interface of Al0.375Ga0.625P0.5Sb0.5 with Al0.3125Ga0.6875As0.6875P0.3125 on GaAs(001) by ML-HSE06 + SOC (remark: this method failed a lab check) → conduction band lineup (Al0.3125Ga0.6875As0.6875P0.3125 measured from Al0.375Ga0.625P0.5Sb0.5) 0.07 eV
Li2InAlTe4 (Cmcm), at 300 K by ML-r²SCAN → lattice thermal conductivity κl in the absence of isotopic disorder 1.88 W/m·K
Ba–N glass (32 at.% Ba and 68 at.% N) by ML-r²SCAN (remark: a learned potential made the glass) → ρ 5.01 g/cm3
hexagonal WB2(10-12)/orthorhombic InI(010) Schottky contact by ML-r2SCAN+rVV10 with HSE06 band edges (remark: this method failed a lab check) → n-type Schottky barrier 0.81 eV
InAs/In0.75Ga0.25As0.9375P0.0625 on InP(001) by ML-HSE06 + SOC (remark: this method failed a lab check) → conduction band lineup (In0.75Ga0.25As0.9375P0.0625 measured from InAs) 0.08 eV
amorphous Al47Ba26Si20Hf7 oxynitride with 36% N by ML-r2SCAN with HSE06's shift (remark: a learned potential made the glass; this method failed a lab check) → predicted Tauc gap 4.11 eV
Li2ZnSnS4(01-13) slab (P-3) by ML-r2SCAN+rVV10 → ionization potential 6.16 eV
interface between Rh3Fe and a-HfO2 by ML-r²SCAN (remark: a learned potential made the glass; this method failed a lab check) → effective work function (EWF) 4.59 eV
interface of In0.5Al0.25Ga0.25As with InxAl1−xP (x = 0.875) on GaSb(001) by ML-HSE06 + SOC (remark: this method failed a lab check) → valence band lineup (In0.5Al0.25Ga0.25As measured from In0.875Al0.125P) 0.27 eV
Ca3Ag2 (Immm) by ML-r²SCAN → elastic shear modulus 13.3 GPa
AlIn3Te2S6 (Ima2) by ML-r2SCAN+rVV10 (remark: without LO-TO splitting) → maximum zone-center phonon frequency (no LO-TO splitting) 459 1/cm
amorphous Co76Sc24 by ML-r²SCAN (remark: a learned potential made the glass) → ρ 6.87 g/cm3